These calculated values have been blurred a little, so none is exact

According to approximate HSE06, the C-on-O substitution immediately neighbouring one Cu atom in an interstitial position in α-Al2O3 (remark: the host may rearrange around C_O–Cu_i(-3); the host may rearrange around Cu_i(-1); a level of C_O–Cu_i may be missing) has a Fermi-level-dependent binding energy at the conduction band's bottom of 1.13 eV.
According to approximate HSE06, C on O's site next to Mg on Si's site in α-quartz SiO2 (P3221) (remark: the host may rearrange around Mg_Si(0)) has a complex binding energy for total charge 0 of 5.16 eV.